- Zr2MoIn [Fm-3m]: ML-r²SCAN formation energy -0.19 eV/atom
- NaLiHo2Te2O2 [R-3m]: ML-r²SCAN formation energy -2.42 eV/atom
- Cu2Ga3Ni5 [P4/nmm]: ML-r²SCAN formation energy -0.24 eV/atom
- DyHfSn [I4/mmm]: ML-r²SCAN formation energy -0.60 eV/atom